In0.8125Ga0.1875As0.5625P0.4375–GaSb0.8125P0.1875 heterointerface on a (001) InAs0.5625Sb0.4375 substrate
functional: ML-HSE06 + spin-orbit coupling
remark: this method failed a lab check
VBO (first layer relative to the second layer): -0.5 eV

La3In5S12 in Ia-3d, #230
functional: ML-r2SCAN+rVV10
ΔE_f: -1.5 eV/atom

SrMgBr4 in Cmc21, #36
functional: ML-r2SCAN+rVV10
remark: without LO-TO splitting
ω_max(Γ): 268 cm-1

a-Ga0.78Al0.12Zn0.1O1.45
functional: ML-r2SCAN+rVV10
remark: a learned potential made the glass
Young's modulus: 116 GPa

Zn2TeO in Ima2, #46, nitrogen replacing oxygen
functional: ML-r2SCAN+rVV10 with HSE06 band edges
remark: further charges may be stable
ε(1-/0) − E_v: 0.1 eV

C12H12LuN10O2 in P21/c, #14
functional: ML-r2SCAN+rVV10
ΔE_f: -0.2 eV/atom

BaSnO3 in Pm-3m, #221, lanthanum replacing barium, in the growth that favours it most
functional: ML-r2SCAN with HSE06 band edges
remark: further charges may be stable
defect formation energy at mid-gap: -1.6 eV

HYMo2O8 in P2/c, #13, (110) surface
functional: ML-r²SCAN
ionization energy: 8.4 eV

TlF3 in Pnma, #62
functional: ML-r²SCAN
electronic dielectric permittivity ε_el (r2SCAN meta-GGA): 3.5

P-4m2 AlGaAs2(001) [zincblende (100)] on Pbcn BiVO4(001)
functional: ML-r2SCAN+rVV10 with HSE06 band edges
VBO (film relative to the substrate): 3.1 eV

BaSnF6 in R-3, #148, antimony replacing tin
functional: ML-r2SCAN with HSE06 band edges
remark: further charges may be stable
ε(0/1+) − E_v: 5.6 eV

Ag2Au5 in C2/c, #15, (110) surface
functional: ML-r²SCAN
vacuum work function: 4.8 eV

CsCuO2 in Cmcm, #63
functional: ML-r2SCAN+U+rVV10
shear modulus μ: 14 GPa

Sr2Y3Si2O8F5 in P1, #1
functional: ML-r²SCAN
hole mass: 8 mₑ

a-Zn0.68Ga0.14Sn0.09W0.09O1.34
functional: ML-r²SCAN
remark: a learned potential made the glass
static dielectric constant: 14

Tl9H13ClO4 in P21, #4
functional: ML-r2SCAN+rVV10
ΔE_f: -0.5 eV/atom

a-W0.49Al0.26Nb0.18Ti0.07O2.45
functional: ML-r²SCAN
remark: a learned potential made the glass
static dielectric constant: 10

SrAu2W5 in Immm, #71
functional: ML-r²SCAN
ΔE_f: 0.1 eV/atom

R3m Ga3PO7(11-20) on Cm InGa3N4(010) [wurtzite (11-20)]
functional: ML-r2SCAN+rVV10 with HSE06 band edges
VBO (film relative to the substrate): -2.0 eV

Ca4ScIr2ICl in I4/mcm, #140
functional: ML-r²SCAN
K_0: 42 GPa

LaMg(100)/GeS(100)
functional: ML-r2SCAN+rVV10 with HSE06 band edges
remark: this method failed a lab check
barrier height Φ_Bn: 0.5 eV

ScCo4Ga8 in I4/mmm, #139
functional: ML-r²SCAN
ω_p: 3.3 eV

CdZn3Se4 in P-43m, interstitial Ge, in the growth that favours it most
functional: ML-r2SCAN with HSE06 band edges
remark: further charges may be stable
defect formation energy at mid-gap: 2.8 eV

PrY4Co4Ni2 in P4/mmm, #123
functional: ML-r²SCAN
remark: 4f levels left out
estimated band gap: 0.0 eV